K2Pd3S4 [Fmmm] by ML-DFT (r2SCAN) -> direction-averaged phonon thermal conductivity of the isotopically pure crystal at 300 K from the Boltzmann transport equation with r2SCAN 1.80 W m⁻¹ K⁻¹
Be8Pt2SeN4O7 [P21/c] by ML-DFT (r2SCAN) -> direction-averaged phonon thermal conductivity of the isotopically pure crystal at 300 K from the Boltzmann transport equation with r2SCAN 47 W m⁻¹ K⁻¹
palmierite-type strontium orthovanadate, T = 300 K by ML-DFT (r2SCAN) -> lattice thermal conductivity κ_l in the absence of isotopic disorder 1.21 W m⁻¹ K⁻¹
Sr4Bi2Te [I-42d], temperature: 300 by ML-DFT (r2SCAN) -> direction-averaged phonon thermal conductivity of the isotopically pure crystal at 300 K from the Boltzmann transport equation with r2SCAN 0.99 W m⁻¹ K⁻¹
cubic KY3F10, T = 300 K by ML-DFT (r2SCAN) -> lattice thermal conductivity κ_l in the absence of isotopic disorder 2.87 W m⁻¹ K⁻¹
LiRhSnS4 [P21/c], at 300 K by ML-DFT (r2SCAN) -> lattice thermal conductivity κ_l in the absence of isotopic disorder 7.0 W m⁻¹ K⁻¹
Zn3MnS4 [Pmn21], T = 300 K by ML-DFT (r2SCAN) -> lattice thermal conductivity κ_l in the absence of isotopic disorder 21.3 W m⁻¹ K⁻¹
Ba2MnZrS5 [P-43m], at 300 K by ML-DFT (r2SCAN) -> lattice thermal conductivity κ_l in the absence of isotopic disorder 1.43 W m⁻¹ K⁻¹
Ge2Te3 [R-3], temperature: 300 by ML-r2SCAN+rVV10 -> direction-averaged phonon thermal conductivity of the isotopically pure crystal at 300 K from the Boltzmann transport equation with r2SCAN 0.61 W m⁻¹ K⁻¹
KNa2BS3 [C2/m] by ML-r2SCAN+rVV10 -> direction-averaged phonon thermal conductivity of the isotopically pure crystal at 300 K from the Boltzmann transport equation with r2SCAN 0.81 W m⁻¹ K⁻¹
Dy3PbBr3O4 [I41/a], temperature: 300 by ML-r2SCAN+rVV10 -> direction-averaged phonon thermal conductivity of the isotopically pure crystal at 300 K from the Boltzmann transport equation with r2SCAN 1.29 W m⁻¹ K⁻¹
AlAsS4 [P2/c] by ML-DFT (r2SCAN) -> direction-averaged phonon thermal conductivity of the isotopically pure crystal at 300 K from the Boltzmann transport equation with r2SCAN 3.05 W m⁻¹ K⁻¹
magnesium gallate [Pnma], T = 300 K by ML-DFT (r2SCAN) -> lattice thermal conductivity κ_l in the absence of isotopic disorder 4.4 W m⁻¹ K⁻¹
TlAgSe4 [P21/c] by ML-r2SCAN+rVV10 -> direction-averaged phonon thermal conductivity of the isotopically pure crystal at 300 K from the Boltzmann transport equation with r2SCAN 0.37 W m⁻¹ K⁻¹
ScSbS3 [R3m], temperature: 300 by ML-r2SCAN+rVV10 -> direction-averaged phonon thermal conductivity of the isotopically pure crystal at 300 K from the Boltzmann transport equation with r2SCAN 3.9 W m⁻¹ K⁻¹
Sc2Ti3Mo2Ru2O18 [Fd-3] by ML-DFT (r2SCAN) -> direction-averaged phonon thermal conductivity of the isotopically pure crystal at 300 K from the Boltzmann transport equation with r2SCAN 4.3 W m⁻¹ K⁻¹